Surrogate-model predictions for possibly hypothetical materials (not first-principles results):

Calculations on LaCrN₃ (Pbcn) with ML-HSE yield a predicted energy band gap of 1.97 eV.
With ML-HSE, we obtain for HfFePtIn (F-43m) a predicted energy band gap of 0.00 eV.
With ML-HSE, we obtain for LiCd₂AuSe₄ (Cmmm) a predicted energy band gap of 0.00 eV.
With ML-HSE, we obtain for Cs₂Y₅AuBr₁₃ (P3) a predicted energy band gap of 0.77 eV.
Calculations on K₂Ra₂UIrO₆ (C2/m) with ML-HSE yield a predicted energy band gap of 2.07 eV.
With ML-HSE, we obtain for hexagonal YInO₃ (P6₃cm) a predicted energy band gap of 3.60 eV.
Calculations on Na₂Ra₃Ti₃O₁₀ (P1) with ML-PBE0 yield a predicted energy band gap of 4.78 eV.
Calculations on Y₆GeAs₂Te₃ (P4̄m2) with ML-HSE06 with spin-orbit coupling yield a predicted energy band gap of 0.00 eV.
With ML-HSE, we obtain for Sc₆NiSe₂ (P6̄2m) a predicted energy band gap of 0.00 eV.
Calculations on Cu₂NiF₆ (P4₂/mnm) with ML-HSE yield a predicted energy band gap of 3.59 eV.
With ML-HSE, we obtain for LiBa2B5O10 (P21/m) a predicted energy band gap of 6.64 eV.
With ML-HSE, we obtain for AgCuU₂V₂O₁₂ (P1̄) a predicted energy band gap of 2.50 eV.
With ML-HSE, we obtain for Sr₈PoMo₇O₂₄ (C2) a predicted energy band gap of 0.98 eV.
Calculations on PtRh₂Te₆ (C2/m) with ML-HSE yield a predicted energy band gap of 0.00 eV.
Calculations on Cs5RhBr2Cl6 (C2/m) with ML-HSE yield a predicted energy band gap of 3.33 eV.
With ML-HSE, we obtain for K2NaTlBr6 (P21/c) a predicted energy band gap of 2.66 eV.
With ML-HSE, we obtain for ScCrCl₆ (C2) a predicted energy band gap of 4.01 eV.
With ML-HSE, we obtain for Cu₃Fe₂O₆ (P1) a predicted energy band gap of 2.48 eV.
With ML-HSE, we obtain for CdV2Te4S2 (Pmm2) a predicted energy band gap of 0.00 eV.
Calculations on RbBiPo₂ (R3̄m) with ML-G0W0 with spin-orbit coupling yield a predicted energy band gap of 0.68 eV.
With ML-HSE, we obtain for Cu₂GeS₃ (Pnma) a predicted energy band gap of 1.33 eV.
Calculations on K6OBr3 (R-3c) with ML-HSE yield a predicted energy band gap of 0.12 eV.
With ML-HSE, we obtain for Rb₂SiTe₂Se (C2/m) a predicted energy band gap of 2.41 eV.
With ML-HSE, we obtain for Tl₂MnBr₅ (P4/mmm) a predicted energy band gap of 0.15 eV.
Calculations on Li₂HfS₃ (P2₁/c) with ML-G0W0 with spin-orbit coupling yield a predicted energy band gap of 2.83 eV.
Calculations on K₃TlIrRh₃S₈ (P1) with ML-HSE yield a predicted energy band gap of 1.74 eV.
Calculations on RaFeVBi₄ (Imma) with ML-HSE yield a predicted energy band gap of 0.00 eV.
With ML-HSE, we obtain for Mg₃Pd₂Si₃ (P3m1) a predicted energy band gap of 0.00 eV.
Calculations on Y₂TiO₅(O₂) (P2₁/m) with ML-HSE yield a predicted energy band gap of 4.08 eV.
Calculations on Ba2O(SeO4) (P21/c) with ML-HSE yield a predicted energy band gap of 3.85 eV.
Calculations on KNaCr₄S₈ (F4̄3m) with ML-HSE yield a predicted energy band gap of 0.00 eV.
With ML-DD-r2SCANH with spin-orbit coupling, we obtain for La₂Hf₂SiO₉ (C2/m) a predicted energy band gap of 7.03 eV.